Approximate values from a learned model for real and hypothetical materials (not simulated directly).

At the ML-PBEsol level, Au3Al (Pm-3m, no. 221) shows a shear modulus G of 23.3 GPa.